# Surrogate-model predictions for possibly hypothetical materials

[ML-r²SCAN+rVV10] K2PdSi5S12 [P4/n]: electron effective mass in the ab plane = 5.4 m_0
[ML-DFT (r2SCAN)] Cl₆FrI [R3̄]: electron effective mass in the ab plane = 2.63 m_0
[ML-DFT (r2SCAN)] trimagnesium dinitride [P3̄m1]: electron effective mass in the ab plane = 0.227 m_0
[ML-r²SCAN+rVV10] Cl₆CsInSn [P312]: electron effective mass in the ab plane = 1.21 m_0
[ML-r²SCAN+rVV10] AlCdCuGeSe₄ [I4̄]: electron effective mass in the ab plane = 0.37 m_0
[ML-DFT (r2SCAN)] SrCa3TaNbO9 [P-3m1]: electron effective mass in the ab plane = 1.15 m_0
[ML-DFT (r2SCAN)] Hf₇Mg₂O₁₆ [R3̄]: electron effective mass in the ab plane = 5.3 m_0
[ML-DFT (r2SCAN)] magnesium silicon arsenide [I4̄2d]: electron effective mass in the ab plane = 0.33 m_0
[ML-DFT (r2SCAN)] MnPr₂SrTe₅ [I4/mcm]: electron effective mass in the ab plane = 0.43 m_0
[ML-r²SCAN+rVV10] AsBa₂Cl [R3̄m]: electron effective mass in the ab plane = 0.48 m_0
[ML-r²SCAN+U] AlCeCrO₆ [P4₂nm]: electron effective mass in the ab plane = 6.4 m_0
[ML-DFT (r2SCAN)] Ca6N3I2Cl [P-3m1]: electron effective mass in the ab plane = 0.55 m_0
[ML-r²SCAN+rVV10] Ag₂BaSe₄Ti [I4̄2m]: electron effective mass in the ab plane = 1.43 m_0
[ML-r²SCAN+rVV10] AcMg3Sb2As [I-4]: electron effective mass in the ab plane = 0.38 m_0
[ML-DFT (r2SCAN)] CrCsO₆Te [P312]: electron effective mass in the ab plane = 16.9 m_0
[ML-r²SCAN+U] Al₂GaO₁₂Te₂V₄ [I4₁/a]: electron effective mass in the ab plane = 8.1 m_0
[ML-r²SCAN+U+rVV10] Au₃MnO₈ [R3̄m]: electron effective mass in the ab plane = 1.76 m_0
[ML-r²SCAN+rVV10] Rb2Cs2SeS [P4mm]: electron effective mass in the ab plane = 0.34 m_0
[ML-r²SCAN+U] Ni₃O₈PdSr₃ [R3̄m]: electron effective mass in the ab plane = 1.14 m_0
[ML-DFT (r2SCAN)] Al₃RhS₆ [R3̄]: electron effective mass in the ab plane = 0.93 m_0
[ML-DFT (r2SCAN)] Gd₃O₆Y [R3̄]: electron effective mass in the ab plane = 0.59 m_0
[ML-DFT (r2SCAN)] Cs₂O₁₈Ta₆Ti [P3̄m1]: electron effective mass in the ab plane = 1.89 m_0
[ML-r²SCAN+U] Bi₂NiO₆Pd [R3]: electron effective mass in the ab plane = 0.99 m_0
[ML-DFT (r2SCAN)] Ca₂Hf₇O₁₆ [R3̄]: electron effective mass in the ab plane = 5.0 m_0